According to an ML model of a dielectric-dependent hybrid with spin–orbit coupling, the NaTa$_{0.75}$Nb$_{0.25}$O$_3$/CaHfO$_3$ heterojunction on BiScO$_3$(001) (remark: this method failed a lab check) has a valence band lineup (NaTa$_{0.75}$Nb$_{0.25}$O$_3$ measured from CaHfO$_3$) of 0.46 eV.
At the ML model of a dielectric-dependent hybrid with spin–orbit coupling level, the SrTiO$_3$/AgNbO$_3$ heterojunction on Ba$_{0.5}$Sr$_{0.5}$TiO$_3$(001) (remark: this method failed a lab check) shows a valence band lineup (SrTiO$_3$ measured from AgNbO$_3$) of -0.55 eV.
According to an ML model of a dielectric-dependent hybrid with spin–orbit coupling, SrZrO3/Ba0.5Pb0.5ZrO3 on PbSnO3(001) (remark: this method failed a lab check) has a valence band lineup (SrZrO$_3$ measured from Ba$_{0.5}$Pb$_{0.5}$ZrO$_3$) of -1.04 eV.
At the ML model of a dielectric-dependent hybrid with spin–orbit coupling level, NaNbO3/La0.5Y0.5Sc0.5Lu0.5O3 on KTaO3(001) (remark: this method failed a lab check) shows a valence band lineup (NaNbO$_3$ measured from La$_{0.5}$Y$_{0.5}$Sc$_{0.5}$Lu$_{0.5}$O$_3$) of -0.21 eV.
According to an ML model of a dielectric-dependent hybrid with spin–orbit coupling, BaSnO3/LaGa0.5Sc0.5O3 on SrTiO3(001) (remark: this method failed a lab check) has a valence band lineup (BaSnO$_3$ measured from LaGa$_{0.5}$Sc$_{0.5}$O$_3$) of -0.67 eV.
At the ML model of a dielectric-dependent hybrid with spin–orbit coupling level, the Ba$_{0.5}$Ca$_{0.5}$Sn$_{0.5}$Ti$_{0.5}$O$_3$/SrHf$_{0.25}$Ti$_{0.75}$O$_3$ heterojunction on LaScO$_3$(001) (remark: this method failed a lab check) shows a valence band lineup (Ba$_{0.5}$Ca$_{0.5}$Sn$_{0.5}$Ti$_{0.5}$O$_3$ measured from SrHf$_{0.25}$Ti$_{0.75}$O$_3$) of -0.41 eV.
At the ML model of a dielectric-dependent hybrid with spin–orbit coupling level, the Sr$_{0.5}$Pb$_{0.5}$ZrO$_3$/Ba$_{0.5}$Sr$_{0.5}$Hf$_{0.75}$Sn$_{0.25}$O$_3$ heterojunction on LSAT(001) (remark: this method failed a lab check) shows a valence band lineup (Sr$_{0.5}$Pb$_{0.5}$ZrO$_3$ measured from Ba$_{0.5}$Sr$_{0.5}$Hf$_{0.75}$Sn$_{0.25}$O$_3$) of 1.54 eV.
According to an ML model of a dielectric-dependent hybrid with spin–orbit coupling, the KNbO$_3$/BaTi$_{0.25}$Ge$_{0.75}$O$_3$ heterojunction on NdScO$_3$(001) (remark: this method failed a lab check) has a valence band lineup (KNbO$_3$ measured from BaTi$_{0.25}$Ge$_{0.75}$O$_3$) of -0.04 eV.
At the ML model of a dielectric-dependent hybrid with spin–orbit coupling level, the SrSn$_{0.25}$Ti$_{0.75}$O$_3$/CaSnO$_3$ heterojunction on KNbO$_3$(001) (remark: this method failed a lab check) shows a valence band lineup (SrSn$_{0.25}$Ti$_{0.75}$O$_3$ measured from CaSnO$_3$) of 0.80 eV.
According to an ML model of a dielectric-dependent hybrid with spin–orbit coupling, the β-AlGaO$_3$/β-Al$_{1.5}$Ga$_{0.5}$O$_3$ heterojunction on β-Ga$_2$O$_3$(010) (remark: this method failed a lab check) has a valence band lineup (β-AlGaO$_3$ measured from β-Al$_{1.5}$Ga$_{0.5}$O$_3$) of 0.13 eV.
At the ML model of a dielectric-dependent hybrid with spin–orbit coupling level, the β-Al$_{1.5}$In$_{0.5}$O$_3$/β-Al$_{0.25}$In$_{0.25}$Ga$_{1.5}$O$_3$ heterojunction on β-Al$_{0.5}$In$_{0.25}$Ga$_{1.25}$O$_3$(001) (remark: this method failed a lab check) shows a valence band lineup (β-Al$_{1.5}$In$_{0.5}$O$_3$ measured from β-Al$_{0.25}$In$_{0.25}$Ga$_{1.5}$O$_3$) of -0.29 eV.
According to an ML model of a dielectric-dependent hybrid with spin–orbit coupling, the KTa$_{0.5}$Sb$_{0.5}$O$_3$/La$_{0.5}$Bi$_{0.5}$ScO$_3$ heterojunction on BaTiO$_3$(001) (remark: this method failed a lab check) has a valence band lineup (KTa$_{0.5}$Sb$_{0.5}$O$_3$ measured from La$_{0.5}$Bi$_{0.5}$ScO$_3$) of -1.32 eV.